ML estimates for materials that may not exist (not simulated directly).

When Sr2ScGaTe5 (Cmc21) is calculated with ML-r²SCAN, the electron DOS effective mass is 0.4 m_e.
When FeLuTeO6 (P42nm) is calculated with ML-r2SCAN+U, the electron DOS effective mass is 9 m_e.
When In3WO7 (P1, #1) is calculated with ML-r2SCAN+U, the electron DOS effective mass is 0.3 m_e.
We ran ML-r²SCAN on BaUO4 (Pbcm) and found that its electron DOS effective mass is 25 m_e.